Estimates from a network trained on simulations.

* tetragonal WVCa₂O₆ (I4/mmm), evaluated at temperature T = 300 K: ML-r²SCAN+U heat capacity weighted anharmonic linewidth percent of frequency 2.9
* monoclinic Mg₂CuO₃ (P2₁/c), evaluated at temperature T = 300 K: ML-r²SCAN+U heat capacity weighted anharmonic linewidth percent of frequency 1.5
* Y(IO3)3 (P21/c), at 300 K: ML-r2SCAN meta-GGA heat capacity weighted anharmonic linewidth percent of frequency 3.1
* triclinic Zn₃Si₄NiIr₈O₂₄ (P-1), evaluated at temperature T = 300 K: ML-r²SCAN+U heat capacity weighted anharmonic linewidth percent of frequency 1.2